Estimates, from a fitted model

Columns: ML-estimated formation enthalpy [eV/atom]; ML-estimated thermal conductivity [W/m·K]
B2FePt -0.24 16.1
TiS1.8O0.2 -1.6 2.71
CoCl3 -0.9 1.89
CsFeMoBrO7 -1.5 1.47
InCo -0.03 25.4
Y14Ni13Pt -0.43 19.7
TiInCo2 -0.35 27.7
Ru0.7Au0.3 0.19 47.3